Learned estimates of DFT results for known or invented materials (not simulated directly):

Crystal, Symmetry, System, Functional, Remark, (0/−1) CTL below the CBM [eV]
Cu₂MoS₄, P-42m, N-on-S substitution (NS), ML-DFT-HSE06, further charges may be stable, 1.0
CdBeSe₂, Pna2₁, Li-on-Cd substitution (LiCd), ML-DFT-HSE06, further charges may be stable, 2.6